# Approximate values from a learned model for known or invented materials

Calculations on Mg6SnO8 (R32) (calculated at 300 K) with ML-r²SCAN yield a lattice thermal conductivity without isotope scattering of 9.9 W m-1 K-1.
With ML-r²SCAN+rVV10, we obtain for CaAu2F12 (P-4m2) (temperature: 300) an isotopically pure average lattice thermal conductivity at 300 K (r2SCAN, BTE) of 0.75 W m-1 K-1.
Calculations on Np4Ni20Sb6O45 (P63/m) (calculated at 300 K) with ML-r²SCAN+U yield a lattice thermal conductivity without isotope scattering of 6.0 W m-1 K-1.
With ML-r²SCAN+rVV10, we obtain for SrCdSi (F-43m) (temperature: 300) an isotopically pure average lattice thermal conductivity at 300 K (r2SCAN, BTE) of 2.40 W m-1 K-1.